## Al<sub>0.8125</sub>Ga<sub>0.1875</sub>As/Al<sub>0.5625</sub>Ga<sub>0.4375</sub>As interface grown on InP(001)
ML-HSE06+SOC results
remark: this method failed a lab check
conduction band offset of Al<sub>0.5625</sub>Ga<sub>0.4375</sub>As with respect to Al<sub>0.8125</sub>Ga<sub>0.1875</sub>As: 0.07 eV

## amorphous Zr85La15 oxynitride with 21% N
ML-r2SCAN+rVV10 results
remark: a learned potential made the glass
Young's modulus: 131 GPa

## magnesium hexafluoroantimonate [C2]
ML-r2SCAN+rVV10 results
effective mass (holes): 20.2 m0

## Hf(10-10) (P6<sub>3</sub>/mmc) on BN(0001) (P6<sub>3</sub>/mmc)
ML-r2SCAN+rVV10 with HSE06 band edges results
remark: this method failed a lab check
n-type SBH: 1.99 eV